Rough figures, taken from calculations and perturbed at random

One Si atom in place of a host Hf atom in the first coordination shell of the F-on-O substitution in o-HfO2 (space group Pca21) was studied in approximate HSE06 (remark: some electrons of F_O–Si_Hf(-2) may be the host's own), where its binding energy of the complex formed via F_O(0) + Si_Hf(-2) → F_O–Si_Hf(-2) equals 1.08 eV.